Rough figures, taken from calculations and perturbed at random

Q: What does approximate HSE06 give for a substitutional tungsten impurity at the hafnium site in baddeleyite-type hafnium(IV) oxide?
A: The (2+/+) double donor level above the valence band is 2.62 eV.